scandium iron silicide (Sc2FeSi2) in #12, (100) face | ML-r²SCAN | surface energy: 1.69 J/m²
(010)-oriented Mg2CdTeSe2 surface in #36 | ML-r²SCAN | surface energy: 0.38 J/m²
(110)-oriented ordered In0.75Ga0.25P surface in #121 | ML-r²SCAN | surface energy: 0.75 J/m²
barium palladium hydride (Ba2PdH4) in #14, (010) face | ML-r2SCAN+rVV10 | surface energy: 0.60 J/m²
manganese titanium selenide (Mn2TiSe4) in #65, (151) face | ML-r²SCAN | surface energy: 0.36 J/m²
(110)-oriented Li2V2Ga3BiN8 surface in #31 | ML-r²SCAN | surface energy: 1.05 J/m²
hafnium aluminum nitride (Hf4AlN2) in #63, (001) face | ML-r²SCAN | surface energy: 2.03 J/m²
TiFe5CoAgPd15Pt in C2/m, (10-1) surface | ML-r²SCAN | surface energy: 1.80 J/m²
gadolinium tungsten oxide (Gd2WO6) in #41, (131) face | ML-r²SCAN | surface energy: 0.94 J/m²
Pd-Au compound PdAu2 in #15, (100) face | ML-r²SCAN | surface energy: 1.25 J/m²
Ti-Ta-Nb compound TiTaNb4 in #59, (001) face | ML-DFT-LDA | surface energy: 2.40 J/m²
Sr-Pt-Cd compound SrPtCd2 in #63, (111) face | ML-r2SCAN+rVV10 | surface energy: 0.92 J/m²
RbLa2Sn2NbO10 in P4mm, (001) surface | ML-r²SCAN | surface energy: 0.35 J/m²
zirconium rhodium nitride (Zr8Rh2N5) in #15, (100) face | ML-r²SCAN | surface energy: 1.87 J/m²
Li2MgSiSe3S in Cm, (001) surface | ML-r²SCAN | surface energy: 0.43 J/m²
Ni7Cu in Fm-3m, (111) surface | ML-r²SCAN | surface energy: 2.03 J/m²
tin molybdenum oxide (SnMo5O8) in #14, (011) face | ML-r²SCAN | surface energy: 0.97 J/m²
BaSi2 in P6/mmm, (10-11) surface | ML-r2SCAN+rVV10 | surface energy: 0.52 J/m²
PtB12 in Fm-3m, (210) surface | ML-r²SCAN | surface energy: 2.11 J/m²
(210)-oriented B3SnO6 surface in #31 | ML-r²SCAN | surface energy: 0.40 J/m²
BaLa8CoTe6O26 in P1, (110) surface | ML-r²SCAN | surface energy: 0.58 J/m²
Sc2Ni8P in Amm2, (010) surface | ML-r²SCAN | surface energy: 2.06 J/m²
strontium barium germanide (SrBaGe) in #62, (101) face | ML-r²SCAN | surface energy: 0.55 J/m²
calcium zinc telluride (CaZnTe2) in #122, (001) face | ML-r2SCAN+rVV10 | surface energy: 0.43 J/m²